Compound; Symmetry; Theory; Modulus of rigidity (G) [GPa]
La8Ge5As; I-4; ML-r2SCAN; 28.8
V4Sn2ThN; P-3m1; ML-r2SCAN; 58